Estimates, from a fitted model

# ML-estimated linear thermal expansion coefficient [×10⁻⁶ K⁻¹]; ML-estimated enthalpy of formation [eV atom⁻¹]; ML-estimated polycrystalline bulk modulus [GPa]; ML-estimated atomic volume [Å³]
Hf₂AlIn | 10.1, -0.36, 109, 20.2
Mg2.3Cu0.7V2O8 [P21/c] | 8.8, -2.54, 107, 11.28
Sn₀.₂Pb₀.₈B₄O₇ | 7.7, -2.43, 135, 8.93
BaAl₂GeS₆ | 10.9, -1.37, 38.4, 23.3
Ca₀.₃Ni₀.₇CO₃ | 12.8, -1.77, 115, 9.92
CaZr2Ag3F13 | 18.9, -3.14, 60, 13.68
SrFe(SiO₃)₂ | 10.2, -2.95, 108, 11.96
Ba₃O₄ | 16.0, -2.59, 69, 19.54
ScSi₄B₁₈La | 5.1, -0.32, 157, 10.40
BiRhO₃ | 9.0, -1.12, 164, 12.34
NaLu(WO₄)₂ | 10.1, -2.66, 117, 12.21
MoAg5 [P4/mmm] | 15.2, 0.24, 119, 16.94
LaCr₀.₇₇Mg₀.₂₃O₃ | 8.9, -3.22, 174, 11.82
Eu₂P₂O₇ | 11.1, -3.13, 81, 13.61
Dy₃FeO₆ | 8.4, -3.35, 157, 13.32
KPdC₂ | 19.5, 0.11, 36.0, 22.0